## AgTa0.75Nb0.25O3/Ba0.5Sr0.5TiO3 heterojunction grown on KTaO3(001)
an ML model of a dielectric-dependent hybrid+SOC results
remark: this method failed a lab check
electron barrier from the first layer into the second: 0.03 eV

## β-Al1.25Ga0.75O3/β-Al1.5In0.25Ga0.25O3 heterojunction grown on β-Al0.75Ga1.25O3(−201)
an ML model of a dielectric-dependent hybrid+SOC results
remark: this method failed a lab check
electron barrier from the first layer into the second: -0.07 eV

## β-Al1.25In0.5Ga0.25O3/β-In0.25Ga1.75O3 heterojunction grown on β-Al1.25In0.5Ga0.25O3(−201)
an ML model of a dielectric-dependent hybrid+SOC results
remark: this method failed a lab check
electron barrier from the first layer into the second: -0.67 eV

## PbTiO3/AgNbO3 heterojunction grown on SrTiO3(001)
an ML model of a dielectric-dependent hybrid+SOC results
remark: this method failed a lab check
electron barrier from the first layer into the second: -0.50 eV

## CaSn0.75Ge0.25O3/CaSnO3 heterojunction grown on Ba0.5Pb0.5ZrO3(001)
an ML model of a dielectric-dependent hybrid+SOC results
remark: this method failed a lab check
electron barrier from the first layer into the second: 0.13 eV

## PbTiO3/Sr0.5Pb0.5TiO3 heterojunction grown on KTaO3(001)
an ML model of a dielectric-dependent hybrid+SOC results
remark: this method failed a lab check
electron barrier from the first layer into the second: 0.12 eV

## β-Al0.5In0.25Ga1.25O3/β-Al1.25In0.5Ga0.25O3 heterojunction grown on β-Al0.5Ga1.5O3(001)
an ML model of a dielectric-dependent hybrid+SOC results
remark: this method failed a lab check
electron barrier from the first layer into the second: 0.23 eV

## La0.5Bi0.5Al0.25Sc0.75O3/KTaO3 heterojunction grown on BaSn0.5Ge0.5O3(001)
an ML model of a dielectric-dependent hybrid+SOC results
remark: this method failed a lab check
electron barrier from the first layer into the second: -0.91 eV